{"compound": "Ba2SeO", "space_group": "P21/m", "system": "interchange of one O atom and one Se atom, charge: 0", "method": "ML-r²SCAN+rVV10", "formation energy of a close antisite pair [eV]": 2.2}
{"compound": "amorphous Sn76N24", "method": "ML-r2SCAN", "remark": "a learned potential made the glass; the modulus is about 15% above a fully relaxed glass's", "elastic modulus [GPa]": 50}